These calculated values have been blurred a little, so none is exact

Calculations on Sb_Si-Pt_Si in Si with approximate hybrid DFT (HSE06) (remark: at or just beyond a band edge in HSE06) yield a transition level above valence band (+2/+1) of -0.63 eV.
With approximate hybrid DFT (HSE06), we obtain for Va_O-W_Hf in ZrHfO4 [No. 7] (chemically ordered alloy) a transition level above valence band (+3/+2) of 3.49 eV.
With approximate hybrid DFT (HSE06), we obtain for O on N's site next to Sn on Ga's site in wurtzite GaN [P63mc] a binding energy (positive if they attract) (O_N(+1) + Sn_Ga(+1) + 2 e⁻ → O_N–Sn_Ga(0)) of 0.74 eV.
With approximate hybrid DFT (HSE06), we obtain for Ga_Zr-F_O in monoclinic ZrO2 [No. 14] a transition level above valence band (0/-2) of 4.56 eV.
Calculations on Al on Zn's site next to N on O's site in wurtzite ZnO [P63mc] with approximate hybrid DFT (HSE06) yield a binding energy (positive if they attract) (Al_Zn(+1) + N_O(-1) → Al_Zn–N_O(0)) of 0.71 eV.
With approximate hybrid DFT (HSE06), we obtain for W on Hf's site next to interstitial H in monoclinic HfO2 [P21/c] a transition level above valence band (+1/0) of 3.2 eV.
With approximate DFT (r2SCAN), we obtain for vacancy-assisted diffusion of substitutional nitrogen on oxygen sites in bixbyite Y2O3 (1+ charge state) a migration barrier (in all three dimensions) of 1.71 eV.
Calculations on H_i-Ti_Al in α-Al2O3 with approximate hybrid DFT (HSE06) yield a binding energy (positive if they attract) (between neutral defects) of 1.81 eV.